Surrogate-model predictions

With ML-estimated r2SCAN+rVV10, we obtain for Al(111) on MgB2(10−11) (aluminium diboride structure) (remark: this method has passed no lab check, and failed one on pairs that react) a work of separation of 2.09 J/m².